Formula, Method, Remark, Result
Al0.375Ga0.625As/Al0.8125Ga0.1875As0.4375P0.5625 on Al0.6875Ga0.3125As(001), ML-HSE06+SOC, this method failed a lab check, CBO (Al₀.₈₁₂₅Ga₀.₁₈₇₅As₀.₄₃₇₅P₀.₅₆₂₅ − Al₀.₃₇₅Ga₀.₆₂₅As) -0.37 eV
"InAsP (P content 12.5%)/ZnCdS (Zn content 62.5%) heterostructure, pseudomorphic on InP(001)", ML-HSE06+SOC, this method failed a lab check, CBO (Zn₀.₆₂₅Cd₀.₃₇₅S − InAs₀.₈₇₅P₀.₁₂₅) 0.55 eV
"In₀.₅₆₂₅Ga₀.₄₃₇₅As₀.₀₆₂₅Sb₀.₉₃₇₅/AlAs heterostructure, pseudomorphic on Ge(110)", ML-HSE06+SOC, this method failed a lab check, CBO (AlAs − In₀.₅₆₂₅Ga₀.₄₃₇₅As₀.₀₆₂₅Sb₀.₉₃₇₅) 0.46 eV
"InSb/AlGaSb (Al content 50%) heterostructure, pseudomorphic on Al₀.₉₃₇₅Ga₀.₀₆₂₅As₀.₄₃₇₅Sb₀.₅₆₂₅(001)", ML-HSE06+SOC, this method failed a lab check, CBO (Al₀.₅Ga₀.₅Sb − InSb) 0.55 eV
"In₀.₂₅Ga₀.₇₅As₀.₆₈₇₅Sb₀.₃₁₂₅/ZnMgSe (Zn content 43.75%) heterostructure, pseudomorphic on In₀.₅Al₀.₅As(001)", ML-HSE06+SOC, this method failed a lab check, CBO (Zn₀.₄₃₇₅Mg₀.₅₆₂₅Se − In₀.₂₅Ga₀.₇₅As₀.₆₈₇₅Sb₀.₃₁₂₅) 0.57 eV
"SiSn (Sn content 12.5%)/Hg₀.₁₂₅Zn₀.₈₇₅S₀.₀₆₂₅Se₀.₉₃₇₅ heterostructure, pseudomorphic on Ge(110)", ML-HSE06+SOC, this method failed a lab check, CBO (Hg₀.₁₂₅Zn₀.₈₇₅S₀.₀₆₂₅Se₀.₉₃₇₅ − Si₀.₈₇₅Sn₀.₁₂₅) 0.07 eV
"AlAs/Al₀.₁₂₅Ga₀.₈₇₅P₀.₅Sb₀.₅ heterostructure, pseudomorphic on GaAs(110)", ML-HSE06+SOC, this method failed a lab check, CBO (Al₀.₁₂₅Ga₀.₈₇₅P₀.₅Sb₀.₅ − AlAs) 0.13 eV
"MgSSe (Se content 62.5%)/Zn₀.₅Cd₀.₅S₀.₁₂₅Se₀.₄₃₇₅Te₀.₄₃₇₅ heterostructure, pseudomorphic on Al₀.₉₃₇₅Ga₀.₀₆₂₅Sb(001)", ML-HSE06+SOC, this method failed a lab check, CBO (Zn₀.₅Cd₀.₅S₀.₁₂₅Se₀.₄₃₇₅Te₀.₄₃₇₅ − MgS₀.₃₇₅Se₀.₆₂₅) -0.72 eV
Al0.875Ga0.125As/In0.5Ga0.5As on InP(001), ML-HSE06+SOC, this method failed a lab check, CBO (In₀.₅Ga₀.₅As − Al₀.₈₇₅Ga₀.₁₂₅As) -0.64 eV
"InGaAs (In content 81.25%)/In₀.₆₈₇₅Al₀.₃₁₂₅As₀.₆₂₅P₀.₃₇₅ heterostructure, pseudomorphic on Ge(110)", ML-HSE06+SOC, this method failed a lab check, CBO (In₀.₆₈₇₅Al₀.₃₁₂₅As₀.₆₂₅P₀.₃₇₅ − In₀.₈₁₂₅Ga₀.₁₈₇₅As) 0.47 eV
"AlAsP (P content 56.25%)/AlP heterostructure, pseudomorphic on GaP(001)", ML-HSE06+SOC, this method failed a lab check, CBO (AlP − AlAs₀.₄₃₇₅P₀.₅₆₂₅) -0.04 eV
"SiGe (Ge content 15.625%)/Si₀.₈₁₂₅Ge₀.₀₆₂₅Sn₀.₁₂₅ heterostructure, pseudomorphic on Si(001)", ML-HSE06+SOC, this method failed a lab check, CBO (Si₀.₈₁₂₅Ge₀.₀₆₂₅Sn₀.₁₂₅ − Si₀.₈₄₃₇₅Ge₀.₁₅₆₂₅) -0.07 eV
"AlAsSb (Sb content 43.75%)/In₀.₃₇₅Al₀.₄₃₇₅Ga₀.₁₈₇₅P heterostructure, pseudomorphic on GaAs(001)", ML-HSE06+SOC, this method failed a lab check, CBO (In₀.₃₇₅Al₀.₄₃₇₅Ga₀.₁₈₇₅P − AlAs₀.₅₆₂₅Sb₀.₄₃₇₅) 0.05 eV
"In₀.₅₆₂₅Ga₀.₄₃₇₅As₀.₇₅Sb₀.₂₅/InAlP (In content 87.5%) heterostructure, pseudomorphic on GaAs(001)", ML-HSE06+SOC, this method failed a lab check, CBO (In₀.₈₇₅Al₀.₁₂₅P − In₀.₅₆₂₅Ga₀.₄₃₇₅As₀.₇₅Sb₀.₂₅) 0.35 eV
"GaAsSb (Sb content 50%)/ZnTe heterostructure, pseudomorphic on GaSb(001)", ML-HSE06+SOC, this method failed a lab check, CBO (ZnTe − GaAs₀.₅Sb₀.₅) 1.05 eV
"Hg₀.₂₅Zn₀.₇₅Se₀.₆₂₅Te₀.₃₇₅/InAs₀.₂₅P₀.₅₆₂₅Sb₀.₁₈₇₅ heterostructure, pseudomorphic on GaAs₀.₃₁₂₅Sb₀.₆₈₇₅(001)", ML-HSE06+SOC, this method failed a lab check, CBO (InAs₀.₂₅P₀.₅₆₂₅Sb₀.₁₈₇₅ − Hg₀.₂₅Zn₀.₇₅Se₀.₆₂₅Te₀.₃₇₅) -0.25 eV